# Learned estimates of DFT results

Formula  Space group  Method  Elastic constant (C11) [GPa]
AuCoZnAl  F-43m, No. 216  ML-r2SCAN  186
La3RuIn3Ge2  P-62m, No. 189  ML-r2SCAN  115
ZrSc2W3N3  P-1, No. 2  ML-r2SCAN  430
Co2SiP  Pmmn, No. 59  ML-r2SCAN  351
YMnIn5  P4/mmm  ML-r2SCAN  105
Cu2MgZrS4  I-42m  ML-r2SCAN  94
Sr4ScZn5Te3Pd2  Im-3m, No. 229  ML-r2SCAN  89
Y2TiV5P7Ru12  P4/mmm, No. 123  ML-r2SCAN  384